A fitted model's guesses for possibly hypothetical materials.

Zr6Bi2As (P-62m) was studied in ML-r²SCAN+D4, where its theoretical density equals 8.63 g/cm^3.